| formula | functional | remark | static dielectric constant |
|---|---|---|---|
| melt-quenched amorphous Si0.44B0.42Ge0.14O1.79 | ML-r2SCAN | a learned potential made the glass | 3.88 |
| melt-quenched amorphous Ta0.92Si0.08O2.46 | ML-r2SCAN | a learned potential made the glass | 17.1 |
| melt-quenched amorphous Se0.67Al0.29Te0.04 | ML-r2SCAN | a learned potential made the glass | 9.8 |
| melt-quenched amorphous Ge0.46Te0.42Sn0.12 | ML-r2SCAN | a learned potential made the glass | 35.1 |
| melt-quenched amorphous hafnium zirconium lanthanum oxynitride (Zr/(Hf+Zr+La) = 0.28, La/(Hf+Zr+La) = 0.27, N/(N+O) = 0.6) | ML-r2SCAN | a learned potential made the glass | 26.7 |
| melt-quenched amorphous B0.72Ca0.15Zr0.13O1.49 | ML-r2SCAN | a learned potential made the glass | 7.22 |
| amorphous Fe60Hf31La9 oxide | ML-r2SCAN | a learned potential made the glass | 17.9 |
| melt-quenched amorphous Se0.47As0.41Te0.12 | ML-r2SCAN | a learned potential made the glass | 13.7 |
| amorphous Si52La25Y16Ge7 oxide | ML-r2SCAN | a learned potential made the glass | 11.1 |
| melt-quenched amorphous SnGaInOx (Sn:Ga:In = 53:33:14) | ML-r2SCAN | a learned potential made the glass | 14.0 |
| amorphous Ni69Ta31 oxide | ML-r2SCAN | a learned potential made the glass | 15.2 |
| melt-quenched amorphous Zn0.52W0.25Si0.14Ge0.09O1.73 | ML-r2SCAN | a learned potential made the glass | 10.2 |
| non-crystalline (SiO₂)₀.₉₂₅(La₂O₃)₀.₀₇₅ | ML-r2SCAN | a learned potential made the glass | 5.91 |
| melt-quenched amorphous S0.48Sb0.34In0.1Se0.08 | ML-r2SCAN | a learned potential made the glass | 25.6 |
| melt-quenched amorphous Si0.39B0.29W0.21Ba0.11O1.96 | ML-r2SCAN | a learned potential made the glass | 6.12 |
| melt-quenched amorphous silicon-nitrogen-hydrogen (80 at.% Si, 5 at.% N and 15 at.% H, mass density 2.355 g cm⁻³) | ML-r2SCAN | a learned potential made the glass | 15.9 |